Machine-learning estimates, not calculations

With estimated hybrid DFT (HSE06), we obtain for diffusion of interstitial manganese in 4H-SiC (q=+3) a migration barrier of 2.8 eV.